Estimates, from a fitted model

Columns: ML-estimated lattice parameter a [Å]; ML-estimated volume modulus [GPa]; ML-estimated melting point [K]
MnSc2O4 (#227) = 9.15 171 2269
GdNi0.576Pd0.144Bi1.91 (#129) = 4.784 71 1314
Sn4.92Cu0.95La4.08Er0.05 (P63/mmc) = 7.22 60 1550
DyNb2ClO4 (#123) = 3.976 113 1965
KCdRhCl6 (#227) = 9.38 22.0 764
Mn3Ru2 (#213) = 5.760 168 1646
Rb2CrBr6 (#225) = 10.28 13.8 831
SrRb4Mo3O12 (#229) = 8.11 33.2 1198
NbIr3B2 (P6/mmm) = 5.663 323 2078
Co3Ge0.91In1.09S2 (#166) = 5.436 109 1226
InMn2 (#225) = 4.389 92 1289
Sm2Fe11.6Co5.4 (R-3m) = 7.39 122 1501
Nd33Ni13Ga18C34 (#229) = 4.834 109 1635
Al0.74Ga0.26N (#186) = 3.253 204 2464
KTb0.25Sm0.75S2 (R-3m) = 4.181 44.6 1814
SmAuAl (#194) = 6.55 93 1594
TaAg3S4 (#215) = 6.36 24.1 1097
LuAu2Al2 (#139) = 4.286 119 1615
CaGe12Pt4 (Im-3) = 8.20 112 1077
TiMo2H2 (#191) = 4.130 198 1653
HoBCo3 (#221) = 3.962 170 1700
BaZn6Se7 (#216) = 7.23 55 1555
K2TlVF6 (Fm-3m) = 8.27 39.7 1062
Cu10Sn2.8In0.2 (#176) = 7.91 112 1067